Surrogate-model predictions for real and hypothetical materials (not first-principles results)

According to ML-r2SCAN meta-GGA, HfInFeCo2 in Pm (remark: without LO-TO splitting) has a highest optical phonon frequency at Γ of 265 cm-1.